Output of a DFT surrogate for materials that may not exist (not calculations).

ML-r2SCAN with HSE06's shift gives S-Zr-Te glass (34 at.% Zr and 15 at.% Te, balance S) (remark: a learned potential made the glass; this method failed a lab check) an estimated E_Tauc of 1.9 eV.

ML-r2SCAN with HSE06's shift predicts that amorphous Si68Nb21Al11 oxide (remark: a learned potential made the glass; this method failed a lab check) has an estimated E_Tauc of 4.8 eV.

ML-r2SCAN with HSE06's shift gives La-Zr-O glass (cation ratio La:Zr = 84:16) (remark: a learned potential made the glass; this method failed a lab check) an estimated E_Tauc of 5.0 eV.

ML-r2SCAN with HSE06's shift predicts that amorphous Si83P11Al6 oxide (remark: a learned potential made the glass; this method failed a lab check) has an estimated E_Tauc of 7.7 eV.

ML-r2SCAN with HSE06's shift predicts that amorphous Si84Sc9Sr7 oxide (remark: a learned potential made the glass; this method failed a lab check) has an estimated E_Tauc of 6.5 eV.

ML-r2SCAN with HSE06's shift predicts that amorphous Hf74Sr26 oxynitride with 36% N (remark: a learned potential made the glass; this method failed a lab check) has an estimated E_Tauc of 3.5 eV.

ML-r2SCAN with HSE06's shift predicts that Si32.8Ti2.5O53.1N11.7 glass (remark: a learned potential made the glass; this method failed a lab check) has an estimated E_Tauc of 4.2 eV.

ML-r2SCAN with HSE06's shift gives amorphous Ge65Si8Se27 (remark: a learned potential made the glass; this method failed a lab check) an estimated E_Tauc of 0.6 eV.

ML-r2SCAN with HSE06's shift predicts that (Zr0.89Si0.11)O2 glass (remark: a learned potential made the glass; this method failed a lab check) has an estimated E_Tauc of 5.2 eV.

ML-r2SCAN with HSE06's shift predicts that Si-B-Y-O glass (cation ratio Si:B:Y = 81:11:8) (remark: a learned potential made the glass; this method failed a lab check) has an estimated E_Tauc of 7.0 eV.

ML-r2SCAN with HSE06's shift predicts that tantalum hafnium zirconium oxide glass (Ta0.73Hf0.21Zr0.06O2.365) (remark: a learned potential made the glass; this method failed a lab check) has an estimated E_Tauc of 4.7 eV.

ML-r2SCAN with HSE06's shift gives amorphous Al40Ti26Hf22Cu12 oxide (remark: a learned potential made the glass; this method failed a lab check) an estimated E_Tauc of 4.1 eV.

ML-r2SCAN with HSE06's shift predicts that zirconium yttrium calcium oxide glass (Zr0.67Y0.21Ca0.12O1.775) (remark: a learned potential made the glass; this method failed a lab check) has an estimated E_Tauc of 5.2 eV.

ML-r2SCAN with HSE06's shift predicts that Ba-S-Ge-Se glass (35 at.% S, 5 at.% Ge and 5 at.% Se, balance Ba) (remark: a learned potential made the glass; this method failed a lab check) has an estimated E_Tauc of 2.1 eV.

ML-r2SCAN with HSE06's shift predicts that Si26.3Hf6La3.2O54.1N10.3 glass (remark: a learned potential made the glass; this method failed a lab check) has an estimated E_Tauc of 5.2 eV.

ML-r2SCAN with HSE06's shift gives amorphous Ba45Ti35Ge14Si6 oxide (remark: a learned potential made the glass; this method failed a lab check) an estimated E_Tauc of 4.8 eV.